Approximate values from a learned model for real and hypothetical materials:

EuCuTeF in P4/nmm by ML-r²SCAN => optical reflectivity at photon energies below Eg 0.20
Na2BeGeS4 in I-4 by ML-r²SCAN => mean phonon frequency 245 cm-1
IrO₃Sn in No. 148 by ML-r2SCAN+rVV10 => 13 component of the elastic stiffness tensor in Voigt notation 29 GPa
Ca₂InLi₃Zn₄ in No. 115 by ML-r²SCAN => unscreened plasma energy of the conduction electrons 5.7 eV